# Approximate values from a learned model for possibly hypothetical materials (not simulated directly)

formula & space group & method & effective mass of holes [m_0] \\
\hline
MnIn$_2$GeO$_6$ & R3, #146 & ML-r²SCAN+U & 5.7 \\
K$_3$(CO$_3$)F & R-3c, #167 & ML-r2SCAN & 9.5 \\
La$_2$CdPdO$_6$ & P2$_1$/c, #14 & ML-r2SCAN & 2.32 \\
NbOBrCl$_2$ & C2/m, #12 & ML-r²SCAN+rVV10 & 3.8 \\